# Machine-learning estimates for known or invented materials (not first-principles results)

Q: What does ML-r2SCAN+rVV10 give for PbF4 (space group I4/mmm)?
A: The cohesive energy is 3.34 eV/atom.

Task: estimate the ML-DFT-r2SCAN result for Au4PtSn3 (space group No. 139).
Answer: cohesive energy 3.73 eV/atom

Q: What does ML-DFT-r2SCAN give for Hg3Y2Si5 (space group No. 72)?
A: The cohesive energy is 3.52 eV/atom.

Task: estimate the ML-DFT-r2SCAN result for LaAlGe (space group P1).
Answer: cohesive energy 4.56 eV/atom

Task: estimate the ML-r2SCAN+rVV10 result for Pt2NiTe6 (space group No. 12).
Answer: cohesive energy 3.88 eV/atom

Q: What does ML-DFT-r2SCAN give for Li13Si4 (space group No. 55)?
A: The cohesive energy is 2.61 eV/atom.

Q: What does ML-DFT-r2SCAN give for Mo6ZrO20 (space group No. 5)?
A: The cohesive energy is 5.81 eV/atom.

Task: estimate the ML-DFT-r2SCAN result for Ta3TiN4 (space group No. 221).
Answer: cohesive energy 7.15 eV/atom

Q: What does ML-r2SCAN+rVV10 give for GeSeS3 (space group C2/c)?
A: The cohesive energy is 3.35 eV/atom.

Task: estimate the ML-DFT-r2SCAN result for CoFeThSiC (space group No. 105).
Answer: cohesive energy 5.91 eV/atom

Task: estimate the ML-r2SCAN+rVV10 result for Ra6CuS5 (space group P-3m1).
Answer: cohesive energy 4.27 eV/atom

Task: estimate the ML-DFT-r2SCAN result for TeSi4As (space group No. 5).
Answer: cohesive energy 3.91 eV/atom

Task: estimate the ML-r2SCAN+rVV10 result for In2BiO5 (space group No. 14).
Answer: cohesive energy 4.34 eV/atom

Q: What does ML-DFT-r2SCAN give for Zr3DyN2 (space group No. 14)?
A: The cohesive energy is 6.51 eV/atom.

Task: estimate the ML-DFT-r2SCAN result for Ta2RhRu5Pt2 (space group P4/mbm).
Answer: cohesive energy 6.76 eV/atom

Task: estimate the ML-DFT-r2SCAN result for Ca2OClF (space group No. 12).
Answer: cohesive energy 5.18 eV/atom

Q: What does ML-DFT-r2SCAN give for CuNaS (space group No. 62)?
A: The cohesive energy is 3.39 eV/atom.

Q: What does ML-DFT-r2SCAN give for AlMn2Ni3 (space group Cmmm)?
A: The cohesive energy is 4.36 eV/atom.

Task: estimate the ML-DFT-r2SCAN result for Sn3Al14Mg3Ge2 (space group No. 8).
Answer: cohesive energy 3.21 eV/atom

Task: estimate the ML-DFT-r2SCAN result for ThGe (space group Pnma).
Answer: cohesive energy 5.76 eV/atom

Task: estimate the ML-DFT-r2SCAN result for C18H15NO3 (space group No. 2).
Answer: cohesive energy 5.14 eV/atom

Q: What does ML-DFT-r2SCAN give for YLuO3 (space group No. 185)?
A: The cohesive energy is 7.17 eV/atom.

Q: What does ML-DFT-r2SCAN give for HfNi3Nb6O20 (space group Cmmm)?
A: The cohesive energy is 6.51 eV/atom.

Task: estimate the ML-r2SCAN+rVV10 result for In3RhSe2 (space group P-3m1).
Answer: cohesive energy 3.70 eV/atom

Q: What does ML-DFT-r2SCAN give for Zr4Al7GaRh4 (space group R3m)?
A: The cohesive energy is 5.35 eV/atom.

Q: What does ML-DFT-r2SCAN give for CoNiMoW (space group No. 47)?
A: The cohesive energy is 5.68 eV/atom.

Task: estimate the ML-DFT-r2SCAN result for Cu3La2B3Br2O2 (space group No. 156).
Answer: cohesive energy 5.32 eV/atom

Q: What does ML-r2SCAN+rVV10 give for GaCdCuSe3 (space group No. 20)?
A: The cohesive energy is 3.37 eV/atom.

Task: estimate the ML-DFT-r2SCAN result for V4ZnS2 (space group Cmcm).
Answer: cohesive energy 4.44 eV/atom

Q: What does ML-r2SCAN+rVV10 give for ScY4N5 (space group No. 166)?
A: The cohesive energy is 6.64 eV/atom.

Q: What does ML-DFT-r2SCAN give for AlAg3Ge2 (space group No. 115)?
A: The cohesive energy is 3.14 eV/atom.

Q: What does ML-DFT-r2SCAN give for V2Fe2SrO9 (space group No. 36)?
A: The cohesive energy is 5.64 eV/atom.